Approximate values: calculated results with some random noise added.

Estimated E_bind ((Al_Y-Al_Y)⁻¹ from Al_Y⁻¹ + Al_Y⁰, positive if bound) for an Al-for-Y substitution next to an Al-for-Y substitution (Al_Y–Al_Y) in C-type Y2O3 (approximate PBE0): 0.83 eV.
The value we adopt for the approximate hybrid DFT (HSE06) E_bind (neutral pair from neutral constituents, positive if bound) of a N-for-O substitution next to a Zr-for-Si substitution (N_O–Zr_Si) in low quartz (SiO2) is 0.43 eV.
The approximate r²SCAN+rVV10 with HSE06 band edges result for the band offset VBM(ThOTe) − VBM(Lu2O3) of the ThOTe(001)/Lu2O3(110) heterojunction is 0.25 eV.
The value we adopt for the approximate DFT (r2SCAN) relative energy (Ge site in bulk-like Si0.75Ge0.25 vs. main interface site) of the Si/Si0.75Ge0.25(001) heterostructure with Zn replacing an interfacial Ge or Si atom (at a coverage of 1.66 × 10¹⁴ atoms cm⁻²) (remark: the alloy is an ordered stand-in) is about 0.04 eV.
In the case of a Zr-for-Hf substitution next to a Hf vacancy defect (Zr_Hf–v_Hf) in hafnium oxide (HfO2) (No. 29) (remark: the host may rearrange around Zr_Hf–v_Hf(-1); Zr_Hf–v_Hf can rearrange into a lower defect), the double acceptor level (-2/-1) above Ev from approximate PBE0 is 2.51 eV.
The entry for the CoAl/β-Ga2O3(010) interface (remark: this method failed its lab check) records the approximate r²SCAN with HSE06 band edges electron barrier height as about 0.5 eV.
If you need the electron barrier height for the YbIn(100)/SmSF(001) interface (remark: this method failed a lab check: a barrier's change between two metals on one substrate; 4f levels left out), approximate r²SCAN+rVV10 with HSE06 band edges gives about -0.56 eV.
Density functional theory with approximate HSE06 + spin-orbit coupling puts the band offset CBM(GaAs0.875P0.125) − CBM(AlAs0.6875P0.3125) for the AlAsP (P content 31.25%)/GaAsP (P content 12.5%) interface, coherently strained to (001)-oriented GaAs at about 0.06 eV.
At the approximate DFT (r2SCAN) level, the double donor level (+1/+2) above Ev for a Ca-for-Al substitution next to a Zr-for-Al substitution (Ca_Al–Zr_Al) in wurtzite AlN (No. 186) is about -0.7 eV.
Next is CaSi on AlP(001) (remark: this method failed a lab check: a barrier's change between two contacts on one III–V crystal; this method failed a lab check: a barrier's change between two nitrides or other such compounds on Si or Ge), where approximate r²SCAN with HSE06 band edges puts the hole barrier height at about 1.73 eV.
Using approximate hybrid DFT (HSE06), we find that the transition level (-1/+1) above Ev for a Ca-for-Ga substitution next to a N-for-O substitution (Ca_Ga–N_O) in monoclinic Ga2O3 (remark: Ca_Ga–N_O(+1) has rearranged away from the named sites; the host may rearrange around Ca_Ga–N_O(+1)) is about 2.0 eV.
The transition level (-3/-1) above Ev obtained with approximate hybrid DFT (HSE06) for a Ge-for-Si substitution next to a Ti-for-Si substitution (Ge_Si–Ti_Si) in β-Si3N4 (remark: Ge_Si–Ti_Si(-3) has rearranged away from the named sites; some electrons of Ge_Si–Ti_Si(-3) may be the host's own) is about 4.7 eV.
Our approximate r²SCAN+rVV10 with HSE06 band edges estimate of the band offset CBM(PtSeTe) − CBM(Mo0.5W0.5Se2) for PtSeTe on Mo0.5W0.5Se2 is -0.25 eV.
The E_bind (neutral pair from neutral constituents, positive if bound) obtained with approximate hybrid DFT (HSE06) for Y on Hf's site next to Y on Hf's site in HfO2 (Pca21) is about 0.2 eV.
Evaluating the work of separation W_sep without relaxation for IrSn on amorphous HfO2 (remark: a learned potential made the glass) with approximate DFT (r2SCAN) gives 0.42 J/m2.
Approximate hybrid DFT (HSE06) | a C-for-N substitution next to a Ca-for-Al substitution (C_N–Ca_Al) in wurtzite AlN | metastable double donor level (+1/+2) above Ev | 1.29 eV
The approximate r²SCAN+rVV10 value of the work of separation for I4/mmm Ca2ZnN2(001) on P4/nmm BaHfN2(001) is about 1.7 J/m2.
